Estimated by a model fitted to DFT

ML-estimated r2SCAN+rVV10 predicts that R-3m Ti8C5(01-12) on I-42d CdSnAs2(100) (remark: this method failed a lab check: work of separation) has a W$_{sep}$ of 1.8 J/m^2.
ML-estimated r2SCAN+rVV10 gives SnO$_{2}$(110) on a CuPN$_{2}$(110) substrate a W$_{sep}$ of 1.6 J/m^2.
ML-estimated r2SCAN+rVV10 predicts that Rh(111) on a Mo$_{2}$C(010) substrate has a W$_{sep}$ of 5.2 J/m^2.
ML-estimated r2SCAN+rVV10 predicts that CuZn(110) on V2O5(001) (shcherbinaite structure) (remark: this method failed a lab check: a work of adhesion's change between two substrates) has a W$_{sep}$ of 1.1 J/m^2.
ML-estimated r2SCAN+rVV10 predicts that Fd-3m ZnAl2O4(111) on Pnma LaGaO3(110) has a W$_{sep}$ of 3 J/m^2.
ML-estimated r2SCAN+rVV10 predicts that ZrSi(010) on a Sb$_{2}$Te$_{3}$(0001) substrate (remark: this method failed a lab check: work of separation) has a W$_{sep}$ of 0.7 J/m^2.
ML-estimated r2SCAN+rVV10 gives Pt$_{2}$Si$_{3}$(10$\bar{1}$0) on a LaOF(001) substrate (remark: this method failed a lab check: work of separation) a W$_{sep}$ of 1 J/m^2.
ML-estimated r2SCAN+rVV10 gives ZnO(11$\bar{2}$0) on a ZnGeN$_{2}$(010) substrate a W$_{sep}$ of 3.3 J/m^2.